| formula | space group | case | functional | H adsorption energy (RPBE) [eV] |
|---|---|---|---|---|
| Ru₇Mo | P-6m2 | (0001) face | ML-RPBE | -0.57 |